Surrogate-model predictions

estimated HSE06 gives the Ga_Si-Cu_i complex in 4H-SiC [P63mc] a binding energy (positive if they attract) (between neutral defects) of 3.3 eV.
estimated HSE06 predicts that the nearest-neighbour pair of one Te atom in place of a host O atom and the W_Hf substitutional defect in baddeleyite-type HfO2 has an energy released by the reaction Te_O(0) + W_Hf(+2) → Te_O–W_Hf(+2) of 0.88 eV.
ML-predicted HSE06 gives the Co_i defect adjacent to the Au_Si substitutional defect in diamond cubic Si a binding energy (Fermi level at the valence band's top) of 0.46 eV.
ML-estimated HSE06 gives Cl on the O sublattice immediately neighbouring one Cr atom in an interstitial position in θ-Al2O3 an association energy for Cl_O(+1) + Cr_i(0) → Cl_O–Cr_i(+1) of 0.37 eV.
ML-estimated HSE06 predicts that Sc on the Zr site next to substitutional W on the Zr sublattice in monoclinic ZrO2 has a fixed-charge binding energy for Sc_Zr(-1) + W_Zr(+2) → Sc_Zr–W_Zr(+1) of 0.55 eV.
ML-estimated HSE06 gives Si at a site normally held by Ga paired with W occupying one Ga site at nearest-neighbour distance in wurtzite GaN a binding energy (positive if they attract) (Si_Ga(+1) + W_Ga(+1) → Si_Ga–W_Ga(+2)) of -0.37 eV.
ML-estimated HSE06 predicts that P at a Si site paired with Te substituting for O in low quartz (SiO2) has an equilibrium binding energy at the valence band's top of -1.33 eV.